Formula  Symmetry  System  Functional  Remark  Result
La3Ga2Mn  P4/mmm  -  ML-DFT (r2SCAN)  -  estimated VBM–CBM gap 0.0 eV
TaSi3/amorphous HfSiO4 interface  -  -  ML-DFT (r2SCAN)  a learned potential made the glass; this method failed a lab check  effective work function 4.3 eV
BeSnAsP  I212121  P on As's site, in the growth that favours it most  ML-r2SCAN with HSE06 band edges  further charges may be stable  ΔH_f (E_F = E_VBM + E_g/2) 0.0 eV
a-Al0.67Si0.29La0.04O0.875N0.514  -  -  ML-DFT (r2SCAN)  a learned potential made the glass  formation energy per atom (ΔE_f) -2.3 eV/atom
MnCo2Ir  P4mm, No. 99  -  ML-DFT (r2SCAN)  -  K_0 192 GPa
Ag2CdSnS4  I-42m, No. 121  -  ML-r2SCAN+rVV10, without spin-orbit coupling, over all directions  -  m_e* 0.14 m_0
amorphous 70.1SrO-29.9Ta2O5 (mol%)  -  -  ML-r2SCAN with HSE06's shift  a learned potential made the glass; this method failed a lab check  estimated Tauc band gap 5.2 eV
Rh with Sn in solid solution (600 K)  -  -  ML-DFT (r2SCAN)  -  free energy of grain boundary segregation -0.5 eV